Estimates from a network trained on simulations for materials that may not exist (not simulated directly).

1. tetragonal Mn₁₀MgN₈ [I4/mmm, tetragonal]: ML-r2SCAN meta-GGA modulus of rigidity 102 GPa
2. orthorhombic ZnMg₂Cl₄F₂ [Cmmm, orthorhombic], Zn vacancy hopping, ion charge: 2, path: the easiest: ML-r2SCAN on a learned potential's paths barrier height for migration 0.72 eV
3. Bi2AlS2 [P42/nbc]: ML-r2SCAN+D4 estimated E_gap 0.00 eV
4. Na₂Se(110)/monoclinic Ga₂O₃(100): ML-r2SCAN+rVV10 with HSE06 band edges valence band offset ΔE_v (positive if lower in Ga₂O₃) 2.11 eV
5. Ca6AlSi2PSO13 [R3]: ML-r2SCAN meta-GGA bulk modulus K 96 GPa
6. Ni₂Si(100)/InGaP₂(100) [zincblende (110)] contact: ML-r2SCAN+rVV10 with HSE06 band edges (remark: this method failed a lab check) n-SBH 0.95 eV
7. RuAl on GaN(10-10): ML-r2SCAN with HSE06 band edges (remark: this method failed a lab check) n-SBH 1.24 eV
8. crystalline Ti₃AlC₄ on top of amorphous HfSiO₄, with 2 interfacial O atoms per nm²: ML-r2SCAN meta-GGA (remark: a learned potential made the glass; this method failed a lab check) WF_eff 3.79 eV
9. Au(111)–PtSi(111) (MnP structure) interface: ML-r2SCAN+rVV10 (remark: this method failed a lab check) work of separation (WoS) 2.25 J m⁻²
10. cubic Ir₃Al₄Ti₄TaMg₄ [F4̄3m, cubic]: ML-r2SCAN meta-GGA high-frequency dielectric constant ε_∞ 22.4
11. orthorhombic Hf₃MgO(111) [Cmcm, orthorhombic]: ML-DFT-LDA surface energy γ 1.82 J m⁻²
12. amorphous boron yttrium silicon oxynitride (B₀.₅₈Y₀.₂₅Si₀.₁₇O₀.₇₄₄N₀.₅₆₁): ML-r2SCAN+rVV10 (remark: a learned potential made the glass) tensile modulus 95 GPa
13. In₀.₈₁₂₅Al₀.₁₂₅Ga₀.₀₆₂₅As–In₀.₆₈₇₅Al₀.₀₆₂₅Ga₀.₂₅As₀.₇₅Sb₀.₂₅ heterointerface, coherently strained to (001)-oriented InAs: ML-HSE06 + SOC (remark: this method failed a lab check) valence band offset ΔE_v (positive if lower in In₀.₆₈₇₅Al₀.₀₆₂₅Ga₀.₂₅As₀.₇₅Sb₀.₂₅) -0.23 eV
14. tetragonal GaC₂ [P4₃2₁2, tetragonal]: ML-r2SCANh static dielectric constant 12.3
15. amorphous Al₀.₄₄Si₀.₃La₀.₂₆Ox: ML-r2SCAN+rVV10 (remark: a learned potential made the glass) tensile modulus 91 GPa
16. amorphous Zr74B16La10: ML-r2SCAN meta-GGA (remark: a learned potential made the glass) volumetric mass density 6.31 g/cm³
17. Co2MnPuO6 [R3]: ML-r2SCAN+U average electron effective mass 4.8 m₀
18. Al₀.₃₇₅Ga₀.₆₂₅N–Mg₀.₁₈₇₅Zn₀.₈₁₂₅O heterointerface, coherently strained to (0001)-oriented GaN: ML-HSE06 + SOC (remark: this method failed a lab check) valence band offset ΔE_v (positive if lower in Mg₀.₁₈₇₅Zn₀.₈₁₂₅O) -0.19 eV
19. pyrochlore Ti₂Bi₂O₇, Bi vacancy hopping, ion charge: 3, path: the easiest: ML-r2SCAN on a learned potential's paths barrier height for migration 2.06 eV
20. tetragonal Zn₄CaSr₃ [P4/mmm, tetragonal]: ML-r2SCAN meta-GGA intraband plasma frequency 4.73 eV
21. cubic AlLa₄Te₃ [Pm3̄m, cubic]: ML-r2SCAN meta-GGA modulus of rigidity 28.9 GPa
22. monoclinic Sn₃Ti₁₂HfSbP₂ [C2, monoclinic]: ML-r2SCAN meta-GGA formation energy from the elements -0.63 eV/atom
23. hexagonal TiBa₂O₄ [P6₂22, hexagonal], Oᵢ defect: ML-r2SCAN with HSE06 band edges (remark: further charges may be stable) E(+1/0) - E_VBM 0.74 eV
24. hexagonal Rh₂SbTe [P6̄m2, hexagonal], Rh–Sb antisite pair, charge: 0: ML-r2SCAN meta-GGA energy cost of swapping two nearby atoms 3.35 eV